Estimated by a model fitted to DFT

ZnTe (F-43m), In migration by the interstitial mechanism, zinc-blende, charge +3; ML-estimated HSE; migration barrier: 1.26 eV
hexagonal La$_2$O$_3$ (P$\bar{3}$m1, #164), migration of the I interstitial, triply positive; estimated r²SCAN; migration barrier: 1.38 eV
ZnS (F-43m), Se migration by the vacancy mechanism, zinc-blende, on S's site, paired with a vacancy of S, charge -2; ML-estimated r²SCAN; migration barrier: 2.68 eV
bixbyite O$_3$Sc$_2$ (Ia$\bar{3}$, #206), Cl–vacancy pair moving on the O sublattice, triply positive; surrogate r²SCAN; migration barrier: 1.64 eV
SiC (F-43m), Cr migration by the vacancy mechanism, 3C, on C's site, paired with a vacancy of C, charge +1; estimated HSE; migration barrier: 6.08 eV
corundum Al$_2$O$_3$ (R$\bar{3}$c, #167), K–vacancy pair moving on the Al sublattice, net charge -5; ML-r²SCAN; migration barrier: 2.62 eV
bixbyite O$_3$Y$_2$ (Ia$\bar{3}$, #206), I–vacancy pair moving on the O sublattice, singly positive; estimated HSE; migration barrier: 2.98 eV
anatase O$_2$Ti (I4$_1$/amd, #141), migration of the Mo interstitial, triply positive; estimated HSE; migration barrier: 1.67 eV
bulk 2H-MoS$_2$ (P6$_3$/mmc, #194), migration of the H interstitial, singly positive; ML-predicted r²SCAN; migration barrier: 0.55 eV
fluorite-type CoSi$_2$ (Fm$\bar{3}$m, #225), Ag–vacancy pair moving on the Si sublattice; ML-r²SCAN; migration barrier: 1.85 eV
monoclinic O$_2$Zr (P2$_1$/c, #14), Sb–vacancy pair moving on the Zr sublattice, triply negative; ML-estimated r²SCAN; migration barrier: 2.71 eV
rhombohedral FOY (R$\bar{3}$m, #166), Sb–vacancy pair moving on the Y sublattice, singly negative; ML-estimated r²SCAN; migration barrier: 3.45 eV